Estimates, from a fitted model

Columns: ML-estimated band gap [eV]; ML-estimated Debye characteristic temperature [K]; ML-estimated energy of formation [eV/atom]; ML-estimated highest phonon frequency [cm-1]
Ca₂Sb₂S₃O₂ is 2.20 252 -1.7 620
VNd₀.₆₉Bi₀.₃₁O₄ is 2.75 354 -2.8 890
Al₀.₆₇In₀.₃₃N is 3.53 643 -1.1 770
Er₀.₉₄Mn₁.₀₆O₃ is 1.27 451 -3.0 660
Zn0.9Cd0.1Se is 2.52 262 -0.8 230
K2PbS1.9Se0.1O8 is 4.78 300 -1.8 1100
Lu₁.₂₆Y₀.₇₄O₃ is 5.56 415 -3.9 630
RbCdBO₃ is 3.72 290 -2.1 1300
Cr₂CuSbS₅ is 0.97 303 -0.64 390
Ba₃MgTa₂Se₉ is 1.24 198 -1.5 300
AgCr₀.₉₄Fe₀.₀₆S₂ is 1.03 227 -0.65 380
CuInSe₀.₆₄S₁.₃₆ is 1.29 253 -0.58 320
Li₀.₉Zn₀.₁Ge₁.₉₅Al₀.₀₅N₃ is 3.78 633 -0.51 870
NaTaBr₆ is 2.46 114 -1.2 250
C₁₈H₁₁Te₀.₀₁Br₀.₉₉ is 1.90 263 0.10 3300
Ca₀.₉₉La₀.₀₁SnO₃ is 4.61 550 -2.6 730